Estimates from a network trained on simulations for materials that may not exist:

compound  symmetry  theory  result
SrLa$_2$NiBi$_2$Se$_8$  No. 9  ML-r2SCAN  hole mass 1.52 m_e
AuOF  No. 148  ML-HSE06  electronic permittivity 3.53
Zr2CSb2  P-3m1  ML-r2SCAN  bulk modulus 43.9 GPa
Cd$_2$ScAl$_5$Te$_5$S$_6$  No. 166  ML-HSE06+D3  estimated band gap 2.48 eV